Estimates, from a fitted model

compound | ML-estimated fundamental band gap [eV]
KYGeO₄ 5.38
In₄Al₀.₁₆Ga₁.₈₄S₉ 2.68
Cs₀.₉₇K₀.₀₃ (Im-3m, cubic) 3.50
AgBaAsS₄ 2.37
ZrAs₂Te₆ 0.50
Tb2BeSe2Cl4 3.33
Gd(GaS2)3 2.80
BaSi₁.₇Ge₀.₃ 1.01
Bi₂₃.₂₈Sm₀.₇₂BO₃₉ 3.09
Sc₃Te₇Sb 0.41
Be₂LaNbN₄ 2.65
Ba₃Sc₂Al₂Ag₂O₁₀ 3.45
Nd₃MgGaSe₇ 2.14
K₂NaSnBr₆ 1.58
Nd7Br9O6 4.81
Mg₂GdInS₅ 2.68
BGd3O9S 6.20
Cd₂WC₃Cl₇O 2.44
Rb₂AgBr₂I 3.35
Al₀.₂B₀.₈P 2.07
Li₅InSe₄ 2.90
Ce₀.₇Sm₀.₃O₁.₉ 3.14
Ca₅Ge₂CO₁₁ 5.59
Rb₃Nd₃Mn₂Ge₃S₁₄ 2.41